Machine-learning estimates, not calculations

ML-estimated hybrid DFT (HSE06) run on monoclinic HfO2, Li–Ti defect pair (LiHf–TiHf) (remark: shallow levels aren't counted) finished: transition level above valence band (-1/-3) = 1.75 eV